The ML-estimated longitudinal sound speed of Tb3ZrCr2 is roughly 3.40 km s⁻¹.